compound & space group & system & method & remark & result \\
\hline
F9 In4 Zr1 & P2/c, no. 13 & for T = 300 K & ML-DFT (r2SCAN) & - & κ_lat without phonon-isotope scattering 0.67 W m⁻¹ K⁻¹ \\
Pt3Hf deposited on amorphous SiO2 & - & - & ML-DFT (r2SCAN) & a learned potential made the glass & ideal work of separation with unrelaxed surfaces 0.71 J/m2 \\
TiS2–1L-h-BN interface & - & - & ML-r2SCAN+rVV10 with HSE06 band edges & this method failed a lab check & Schottky barrier Φ_n 3.99 eV \\
Si6Sn9N20 & Pmmn & - & ML-DFT (r2SCAN) & - & directionally averaged lattice thermal conductivity κ_l at room temperature for a monoisotopic composition (Peierls–Boltzmann equation, r2SCAN) 26.7 W m⁻¹ K⁻¹ \\
interface of SrTi0.5Zr0.5O3 with KNbO3 on a (001) PbHf0.25Sn0.75O3 substrate & - & - & an ML model of a dielectric-dependent hybrid + SOC & this method failed a lab check & valence band discontinuity ΔE_v (positive if higher in SrZr0.5Ti0.5O3) -0.39 eV \\
Bi1 I2 & Pmn2_1, no. 31 & - & ML-r2SCAN+rVV10 & - & m_h* 1.49 mₑ \\
glassy Zr87H7N6 (ρ = 2.337 g/cm³) & - & - & ML-r2SCAN+rVV10 & a learned potential made the glass & Young's modulus 84 GPa \\
F6 Ni2 Zn1 & P-31m, no. 162 & (10-11) surface & ML-r2SCAN+U+rVV10 & - & VBM depth below vacuum 8.09 eV \\
Bi1 Mn1 Mo1 O10 Y2 & P-1, no. 2 & - & ML-DFT (r2SCAN) & without LO-TO splitting & highest optical phonon frequency at Γ 823 cm⁻¹ \\
titanium (Ti) & P6_3/mmc, no. 194 & dilute limit of Sn doping & ML-DFT (r2SCAN) & - & heat of solution ΔH_sol from the pure element -1.10 eV \\
glassy SiO2-ZrO2-Nb2O5 (molar ratio 51.6:40.9:7.5) & - & - & ML-r2SCAN with HSE06's shift & a learned potential made the glass; this method failed a lab check & predicted Tauc band gap 4.77 eV \\
O6 Th1 Zr2 & Pbcn, no. 60 & - & ML-hybrid DFT (HSE06) & - & predicted bandgap energy 6.08 eV \\
Al1 C3 Si28 & I-43m, no. 217 & (411) surface & ML-r2SCAN+rVV10 & - & vacuum work function 4.77 eV \\
ordered Na0.5Li0.5Pb2ClO6 & P2_1, no. 4 & - & ML-DFT (r2SCAN) & - & predicted bandgap energy 3.19 eV \\
Hg2 S1 Se3 Sn1 Zn1 & Cm, no. 8 & - & ML-DFT (r2SCAN) & - & ΔE_f -0.41 eV/atom \\
Ru(10-10)–1L-MoSi2N4 interface & - & - & ML-r2SCAN+rVV10 with HSE06 band edges & this method failed a lab check & Schottky barrier Φ_n 0.13 eV \\